Approximate values from a learned model for materials that may not exist (not first-principles results):

I-42d CdSnAs2(100) on P4/mmm CoPt(001), fit 2 | ML-r2SCAN+rVV10 (remark: this method failed a lab check) | ideal work of separation (W_sep) 2.6 J m⁻²
Fm-3m Pd(100) on Fm-3m PbTe(100) | ML-r2SCAN+rVV10 (remark: this method failed a lab check) | ideal work of separation (W_sep) 2.3 J m⁻²
SrO2(001)/In6WO12(11-20) | ML-r2SCAN+rVV10 (remark: this method failed a lab check) | ideal work of separation (W_sep) 0.8 J m⁻²
P-4m2 Ga2AsP(100) [zincblende (110)] on P21/c TaOAs(100) | ML-r2SCAN+rVV10 (remark: this method failed a lab check) | ideal work of separation (W_sep) 0.9 J m⁻²
La2BiO2(103)/Ho2O2Se(0001) | ML-r2SCAN+rVV10 (remark: this method failed a lab check) | ideal work of separation (W_sep) 1.1 J m⁻²
hexagonal La(0001)/Al6Ge5(10-11) | ML-r2SCAN+rVV10 (remark: this method failed a lab check) | ideal work of separation (W_sep) 2.4 J m⁻²
SrF2(111)/BaS3(100), lattice match 2 | ML-r2SCAN+rVV10 (remark: this method failed a lab check) | ideal work of separation (W_sep) 0.4 J m⁻²
cubic ZnS(110)/hexagonal GaN(11-20) | ML-r2SCAN+rVV10 (remark: this method failed a lab check) | ideal work of separation (W_sep) 0.8 J m⁻²
YGe3(001)/YGe(111) | ML-r2SCAN+rVV10 (remark: this method failed a lab check) | ideal work of separation (W_sep) 1.8 J m⁻²
P63/mmc Sr(10-11) on P63/mmc MoS2(0001) | ML-r2SCAN+rVV10 (remark: this method failed a lab check) | ideal work of separation (W_sep) 1.1 J m⁻²
P3121 BaZnO2(01-12) on P-43m Cu3NbS4(110) | ML-r2SCAN+rVV10 (remark: this method failed a lab check) | ideal work of separation (W_sep) 1.2 J m⁻²
LaTe(100)/InP(110) | ML-r2SCAN+rVV10 (remark: this method failed a lab check) | ideal work of separation (W_sep) 1.0 J m⁻²
P-3m1 ZrS2(0001) on Fm-3m LiF(100) | ML-r2SCAN+rVV10 (remark: this method failed a lab check) | ideal work of separation (W_sep) 0.2 J m⁻²
Ba2ZrS4(001)/CuScO2(11-20) | ML-r2SCAN+rVV10 (remark: this method failed a lab check) | ideal work of separation (W_sep) 0.9 J m⁻²
Rh(111)/SrSn2As2(0001) | ML-r2SCAN+rVV10 (remark: this method failed a lab check) | ideal work of separation (W_sep) 2.1 J m⁻²
HfB2(11-20)/RbYS2(10-14) | ML-r2SCAN+rVV10 (remark: this method failed a lab check) | ideal work of separation (W_sep) 1.4 J m⁻²
CsS(011)/Ni2In3(01-11) | ML-r2SCAN+rVV10 (remark: this method failed a lab check) | ideal work of separation (W_sep) 0.5 J m⁻²
NiAl(110)/CuGaS2(101) | ML-r2SCAN+rVV10 (remark: this method failed a lab check) | ideal work of separation (W_sep) 1.3 J m⁻²
MgPd(110)/Bi2MoO6(110) | ML-r2SCAN+rVV10 (remark: this method failed a lab check) | ideal work of separation (W_sep) 1.2 J m⁻²
R-3c CaCO3(10-14) on I4/mmm In(110), fit 2 | ML-r2SCAN+rVV10 (remark: this method failed a lab check) | ideal work of separation (W_sep) 0.5 J m⁻²
GaAs(110)/WN(10-10) | ML-r2SCAN+rVV10 (remark: this method failed a lab check) | ideal work of separation (W_sep) 0.6 J m⁻²
I4/mmm K2HgO2(001) on Cmce Ba5Sb4(100) | ML-r2SCAN+rVV10 (remark: this method failed a lab check) | ideal work of separation (W_sep) 0.3 J m⁻²
TbMg(100)/CdSnP2(100) | ML-r2SCAN+rVV10 (remark: this method failed a lab check) | ideal work of separation (W_sep) 3.2 J m⁻²
ZnGeAs2(110)/trigonal SiO2(01-11), lattice match 3 | ML-r2SCAN+rVV10 (remark: this method failed a lab check) | ideal work of separation (W_sep) 0.9 J m⁻²